Estimated by a model fitted to DFT

Task: estimate the surrogate r2SCAN+rVV10 result for Fd-3m Si(100) on Pm-3m Mg3NF3(100).
Answer: interface separation energy 1.07 J/m^2

Task: estimate the surrogate r2SCAN+rVV10 result for a film of Ga (010) on anti-CdI2-structured Nb2C (01−11) (remark: this method has passed no lab check, and failed one on pairs that react).
Answer: work of interfacial separation per unit area 2.77 J/m^2

Q: What does surrogate r2SCAN+rVV10 give for CoPt (001) deposited on SnSe (010) (Cmcm) (remark: this method failed a lab check: work of separation)?
A: The interface separation energy is 2.18 J/m^2.

Q: What does surrogate r2SCAN+rVV10 give for C2/m TaTe2(20-1) on Fd-3m ZrW2(100)?
A: The interface separation energy is 2.04 J/m^2.

Q: What does surrogate r2SCAN+rVV10 give for a film of Sr (111) on zircon-structured HfSiO4 (101) (remark: this method failed a lab check: a work of adhesion's change between two substrates)?
A: The work of interfacial separation per unit area is 1.41 J/m^2.

Q: What does surrogate r2SCAN+rVV10 give for Na (110) deposited on NaInSe2 (10-14) (remark: this method failed a lab check: work of separation)?
A: The interface separation energy is 0.77 J/m^2.

Q: What does surrogate r2SCAN+rVV10 give for P63/mmc SrCuAs(10-10) on Fd-3m Si(110)?
A: The interface separation energy is 1.46 J/m^2.

Q: What does surrogate r2SCAN+rVV10 give for Pm-3m BaMoO3(100) on P63/mmc MoS2(0001) (remark: this method failed a lab check: work of separation)?
A: The interface separation energy is 1.17 J/m^2.

Task: estimate the surrogate r2SCAN+rVV10 result for Mg (0001) deposited on WB2 (0001).
Answer: interface separation energy 3.51 J/m^2

Q: What does surrogate r2SCAN+rVV10 give for F-43m LiZnP(110) on P4/nmm NdSF(001)?
A: The interface separation energy is 0.85 J/m^2.

Task: estimate the surrogate r2SCAN+rVV10 result for LuMg (110) deposited on Ta3AlC2 (0001).
Answer: interface separation energy 3.37 J/m^2

Task: estimate the surrogate r2SCAN+rVV10 result for Li3P (0001) deposited on CaAgAs (10-10).
Answer: interface separation energy 1.37 J/m^2

Q: What does surrogate r2SCAN+rVV10 give for Zr3AlN (001) deposited on ScPd3 (111)?
A: The interface separation energy is 3.36 J/m^2.

Q: What does surrogate r2SCAN+rVV10 give for P42/mnm TaO2(110) on Pnma TiSi(001)?
A: The interface separation energy is 1.41 J/m^2.

Task: estimate the surrogate r2SCAN+rVV10 result for hexagonal Co (10-10) deposited on tetragonal GeO2 (100) (remark: this method failed a lab check: work of separation).
Answer: interface separation energy 1.12 J/m^2

Q: What does surrogate r2SCAN+rVV10 give for Hf3AlN (001) deposited on Pd4S (100)?
A: The interface separation energy is 4.69 J/m^2.

Q: What does surrogate r2SCAN+rVV10 give for Pm-3m HfRu(111) on Fd-3m TiW(111) [bcc (111)]?
A: The interface separation energy is 6.89 J/m^2.

Q: What does surrogate r2SCAN+rVV10 give for HfC (100) deposited on GaO2H (100) (remark: this method failed a lab check: work of separation)?
A: The interface separation energy is 0.7 J/m^2.

Task: estimate the surrogate r2SCAN+rVV10 result for Pt3Si (110) deposited on ZnSnF6 (01-12) (remark: this method failed a lab check: work of separation).
Answer: interface separation energy 0.5 J/m^2

Q: What does surrogate r2SCAN+rVV10 give for hexagonal Co (10-11) deposited on VH2 (111)?
A: The interface separation energy is 3.58 J/m^2.

Task: estimate the surrogate r2SCAN+rVV10 result for Ba(110) on Ti-ended Ti3AlC2(0001) (312 MAX structure) (remark: this method has passed no lab check, and failed one on pairs that react).
Answer: work of interfacial separation per unit area 1.71 J/m^2

Task: estimate the surrogate r2SCAN+rVV10 result for IrO2 (100) deposited on LaRu2 (110).
Answer: interface separation energy 4.44 J/m^2

Task: estimate the surrogate r2SCAN+rVV10 result for LaCd (110) deposited on Zr5Te4 (100).
Answer: interface separation energy 1.17 J/m^2

Q: What does surrogate r2SCAN+rVV10 give for Ce(001) on Ti2N(101) (anti-rutile structure) (remark: this method has passed no lab check, and failed one on pairs that react)?
A: The work of interfacial separation per unit area is 2.8 J/m^2.

Task: estimate the surrogate r2SCAN+rVV10 result for Fd-3m LiGa(111) on P4/mmm CoPt(001).
Answer: interface separation energy 3.27 J/m^2

Task: estimate the surrogate r2SCAN+rVV10 result for C2/m TaSb2(001) on Pm-3m HoTl(111).
Answer: interface separation energy 2.48 J/m^2

Q: What does surrogate r2SCAN+rVV10 give for Im-3m Na(100) on Pnma Sb2Se3(101) (remark: this method failed a lab check: work of separation)?
A: The interface separation energy is 0.91 J/m^2.

Task: estimate the surrogate r2SCAN+rVV10 result for P4/mcc NbTe4(110) on Pnma Ca2Si(100) (remark: this method failed a lab check: work of separation).
Answer: interface separation energy 1.53 J/m^2

Q: What does surrogate r2SCAN+rVV10 give for Cu3Sn (021) deposited on Zr5Al3C (10-10)?
A: The interface separation energy is 2.75 J/m^2.

Q: What does surrogate r2SCAN+rVV10 give for Pd4Se (100) deposited on cubic GaN (110) (remark: this method failed a lab check: work of separation)?
A: The interface separation energy is 2.34 J/m^2.

Task: estimate the surrogate r2SCAN+rVV10 result for Au (111) deposited on PrPt2 (110).
Answer: interface separation energy 2.65 J/m^2

Task: estimate the surrogate r2SCAN+rVV10 result for a film of Os (0001) on rock salt-structured BaO (001) (remark: this method failed a lab check: a work of adhesion's change between two substrates).
Answer: work of interfacial separation per unit area 0.86 J/m^2